# A fitted model's guesses for materials that may not exist (not calculations)

[ML-r2SCAN with HSE06 band edges] AlN (0001) with a Nb3Ir overlayer (remark: this method failed a lab check): electron barrier = 2.68 eV
[ML-r2SCAN with HSE06 band edges] RhSi on N-terminated diamond(001) (remark: this method failed a lab check): electron barrier = 3.17 eV
[ML-r2SCAN with HSE06 band edges] GaAs (100) with a VP4 overlayer (remark: this method failed a lab check): electron barrier = 0.74 eV
[ML-r2SCAN with HSE06 band edges] Ga2AsSb (001) with a V3B2 overlayer (remark: this method failed a lab check): electron barrier = 0.15 eV
[ML-r2SCAN with HSE06 band edges] ZnO (000-1) with a HfRh overlayer (remark: this method failed a lab check): electron barrier = -0.02 eV
[ML-r2SCAN with HSE06 band edges] AlGaN2 (10-10) with a NiZn overlayer (remark: this method failed a lab check): electron barrier = 2.07 eV
[ML-r2SCAN with HSE06 band edges] InGaAs2 (110) with a Pt5Ga3 overlayer (remark: this method failed a lab check): electron barrier = -0.02 eV
[ML-r2SCAN with HSE06 band edges] PtSn4 on 6H-SiC(000-1) (remark: this method failed a lab check): electron barrier = 2.08 eV
[ML-r2SCAN with HSE06 band edges] ZnO (0001) with a ScH2 overlayer (remark: this method failed a lab check): electron barrier = -0.39 eV
[ML-r2SCAN with HSE06 band edges] Si (100) with a Sc5Si3 overlayer, with Cl segregation (remark: this method failed a lab check): electron barrier = 0.20 eV
[ML-r2SCAN with HSE06 band edges] NbPtSi on InP(001) (remark: this method failed a lab check): electron barrier = 0.42 eV
[ML-r2SCAN with HSE06 band edges] VNi2Ga on GaN(10-10) (remark: this method failed a lab check): electron barrier = 0.89 eV